Approximate values: calculated results with some random noise added.

We consider a-Pt₀.₅₀Si₀.₅₀/Si (contact sample 1, dopant: Sb_Si, plane 4, site 1, NN: 4 Si), for which the approximate r2SCAN (VASP, relaxed) E_seg relative to the bulk is -0.65 eV.
The approximate r²SCAN prediction for the E_bind ((vanadium_Si-v_C)⁺ formed from vanadium_Si⁰ + v_C⁺, positive means attraction) of a missing C atom adjacent to vanadium on the Si site in 4H-silicon carbide (No. 186) is about 1.65 eV.
Estimated E(d = 4.33 Å) − E(nearest pair) for q = 0 (lowest found) for N on O's site next to Zr on Al's site in alpha-Al2O3 (R-3c) (approximate r²SCAN): 0.77 eV.
System: Clᵢ migration in 3C-silicon carbide (No. 216, q=+1); functional: approximate HSE06; Em (3D): 1.85 eV.
Here the energy to transfer the dopant from the In₀.₅Al₀.₅As interior to the interface for Sc_Al, Sc_Ga or Sc_In at the In₀.₅Al₀.₅As/In₀.₅Ga₀.₅As(001) interface (0.72 × 10¹⁴ atoms per square centimeter) is given by approximate r²SCAN as -0.05 eV.
Our approximate r²SCAN estimate of the interface segregation energy E_seg with respect to bulk Ge for Bi_Ge at the GaAs/Ge(110) heterointerface (1.46 × 10¹⁴ atoms per square centimeter) is 0.0 eV.
Approximate r²SCAN ΔE_seg (deepest site) for Ga in hcp Co at 750 K: about -0.09 eV.
Based on approximate r²SCAN, the metastable (3+/4+) level relative to the valence band maximum for the Zn_Ga-C_N complex in wurtzite gallium nitride (No. 186) is estimated at 0.2 eV.
The approximate HSE06 number for the (2-/-) level relative to the valence band maximum of the Mg_Si defect in α-quartz silica is 3.1 eV.
The approximate HSE06 result for the E_bind (n-type limit, EF = Ec, positive means attraction) of the Nᵢ-C_Si complex in c-silicon is about 0.67 eV.
Method: approximate r²SCAN; property: energy to transfer the dopant from the Al₀.₂₅Ga₀.₇₅N interior to the interface; structure: Cu as an interstitial at the interface of Al0.25Ga0.75N on GaN(0001) (0.95×10¹⁴ per cm²); value: about -0.07 eV.
The barrier to migration in the [0 0 1] direction that approximate r²SCAN assigns to Au migration by the interstitial mechanism in HfSiO4 (I41/amd, zircon-type, charge +1) is about 0.50 eV.
Density functional theory with approximate HSE06 puts the Em (3D) for the Zr–vacancy pair moving on the Ga sublattice in zinc blende gallium arsenide (No. 216, q=-2) at about 2.20 eV.
Modelling Ge_Al, Ge_Ga or Ge_In at the In₀.₅Al₀.₅P/In₀.₅Ga₀.₅P(001) interface (0.78 × 10¹⁴ atoms per square centimeter) with approximate r²SCAN, one finds that the energy to transfer the dopant from the In₀.₅Al₀.₅P interior to the interface is about -0.06 eV.
At the approximate HSE06 level, the energy to transfer the dopant from the GaN interior to the interface for Mn in place of Al or Ga at the interface of Al0.25Ga0.75N on GaN(0001) (2.85×10¹⁴ per cm²) is about -0.03 eV.
Checked the approximate HSE06 metastable (0/+) level relative to the valence band maximum for the Sn_Ga-O_As complex in cubic gallium arsenide and got 0.0 eV.
The approximate HSE06 result for the (-/+) level relative to the valence band maximum of the B_Be defect in wurtzite beryllium oxide is 7.7 eV.
